Within ML-r2SCAN, glassy (CaO)$_{0.566}$(Al$_{2}$O$_{3}$)$_{0.258}$(GeO$_{2}$)$_{0.176}$ (remark: a learned potential made the glass) is found to have a static k value of 10.3. amorphous In52Mg31Ga9Sn8 oxide was studied in ML-r2SCAN (remark: a learned potential made the glass), where its static k value equals 14.0. Within ML-r2SCAN, glassy Ag$_{29}$Ge$_{26}$Te$_{25}$S$_{20}$ (at.%) (remark: a learned potential made the glass) is found to have a static k value of 22.4. Within ML-r2SCAN, glassy (HfO$_{2}$)$_{0.619}$(La$_{2}$O$_{3}$)$_{0.19}$(TiO$_{2}$)$_{0.19}$ (remark: a learned potential made the glass) is found to have a static k value of 21.9. amorphous Si48Zr31Al21 oxynitride with 38% N was studied in ML-r2SCAN (remark: a learned potential made the glass), where its static k value equals 12.1. glassy (La$_{2}$O$_{3}$)$_{0.598}$(Ta$_{2}$O$_{5}$)$_{0.271}$(HfO$_{2}$)$_{0.131}$ was studied in ML-r2SCAN (remark: a learned potential made the glass), where its static k value equals 23.0. Within ML-r2SCAN, glassy (Ga$_{2}$O$_{3}$)$_{0.333}$(MgO)$_{0.28}$(ZrO$_{2}$)$_{0.227}$(SiO$_{2}$)$_{0.16}$ (remark: a learned potential made the glass) is found to have a static k value of 11.9. Within ML-r2SCAN, glassy Fe$_{50}$B$_{35}$H$_{15}$ (at.%, 2.814 g/cc) (remark: a learned potential made the glass) is found to have a static k value of 14.0. glassy Ge$_{33}$Si$_{38}$Te$_{29}$ (at.%) was studied in ML-r2SCAN (remark: a learned potential made the glass), where its static k value equals 18.4. glassy (TeO$_{2}$)$_{0.872}$(Bi$_{2}$O$_{3}$)$_{0.064}$(TiO$_{2}$)$_{0.064}$ was studied in ML-r2SCAN (remark: a learned potential made the glass), where its static k value equals 24.2. glassy Sb$_{51}$Te$_{15}$Se$_{34}$ (at.%) was studied in ML-r2SCAN (remark: a learned potential made the glass), where its static k value equals 38.8. Within ML-r2SCAN, glassy (In$_{2}$O$_{3}$)$_{0.6}$(SnO$_{2}$)$_{0.16}$(ZnO)$_{0.128}$(HfO$_{2}$)$_{0.112}$ (remark: a learned potential made the glass) is found to have a static k value of 16.4. Within ML-r2SCAN, glassy C$_{51}$H$_{23}$Si$_{18}$B$_{8}$ (2.181 g/cc) (remark: a learned potential made the glass) is found to have a static k value of 9.3. glassy Hf$_{13}$As$_{24}$Se$_{54}$S$_{9}$ (at.%) was studied in ML-r2SCAN (remark: a learned potential made the glass), where its static k value equals 12.8. amorphous Zr44Ti30La26 oxide was studied in ML-r2SCAN (remark: a learned potential made the glass), where its static k value equals 24.7. Within ML-r2SCAN, amorphous Ta79Ir21 oxide (remark: a learned potential made the glass) is found to have a static k value of 18.5. Within ML-r2SCAN, glassy (B$_{2}$O$_{3}$)$_{0.43}$(Y$_{2}$O$_{3}$)$_{0.223}$(MgO)$_{0.198}$(TiO$_{2}$)$_{0.149}$ (remark: a learned potential made the glass) is found to have a static k value of 10.3. glassy Mg$_{6}$Sb$_{73}$Te$_{15}$S$_{6}$ (at.%) was studied in ML-r2SCAN (remark: a learned potential made the glass), where its static k value equals 41.4. glassy (HfO$_{2}$)$_{0.681}$(BaO)$_{0.255}$(La$_{2}$O$_{3}$)$_{0.064}$ was studied in ML-r2SCAN (remark: a learned potential made the glass), where its static k value equals 17.4. Within ML-r2SCAN, amorphous Zr81Hf17La2 oxide (remark: a learned potential made the glass) is found to have a static k value of 23.5. glassy (BaO)$_{0.53}$(TiO$_{2}$)$_{0.47}$ was studied in ML-r2SCAN (remark: a learned potential made the glass), where its static k value equals 15.3. amorphous Al51Si40Ge9 oxide was studied in ML-r2SCAN (remark: a learned potential made the glass), where its static k value equals 6.11. glassy (B$_{2}$O$_{3}$)$_{0.408}$(TiO$_{2}$)$_{0.451}$(ZrO$_{2}$)$_{0.141}$ was studied in ML-r2SCAN (remark: a learned potential made the glass), where its static k value equals 10.6. glassy Ge$_{0.45}$Si$_{0.35}$B$_{0.2}$O$_{1.58}$N$_{0.22}$ was studied in ML-r2SCAN (remark: a learned potential made the glass), where its static k value equals 5.23. Within ML-r2SCAN, glassy (Ta$_{2}$O$_{5}$)$_{0.613}$(TiO$_{2}$)$_{0.306}$(HfO$_{2}$)$_{0.081}$ (remark: a learned potential made the glass) is found to have a static k value of 20.5. Within ML-r2SCAN, glassy Ta$_{0.77}$Al$_{0.23}$O$_{1.71}$N$_{0.37}$ (remark: a learned potential made the glass) is found to have a static k value of 18.0. glassy (SiO$_{2}$)$_{0.795}$(Al$_{2}$O$_{3}$)$_{0.169}$(B$_{2}$O$_{3}$)$_{0.036}$ was studied in ML-r2SCAN (remark: a learned potential made the glass), where its static k value equals 4.50. amorphous S83Ca10Y7 oxynitride with 47% N was studied in ML-r2SCAN (remark: a learned potential made the glass), where its static k value equals 8.5. Within ML-r2SCAN, amorphous Ge16S39Bi45 (remark: a learned potential made the glass) is found to have a static k value of 25.8. glassy Ge$_{17}$Sb$_{15}$Te$_{11}$Se$_{57}$ (at.%) was studied in ML-r2SCAN (remark: a learned potential made the glass), where its static k value equals 14.6. melt-quenched amorphous W$_{67}$Ni$_{4}$C$_{29}$ (at.%, 2.175 g/cc) was studied in ML-r2SCAN (remark: a learned potential made the glass), where its static k value equals 16.9. Within ML-r2SCAN, glassy (Nb$_{2}$O$_{5}$)$_{0.367}$(ZrO$_{2}$)$_{0.561}$(Bi$_{2}$O$_{3}$)$_{0.072}$ (remark: a learned potential made the glass) is found to have a static k value of 23.9.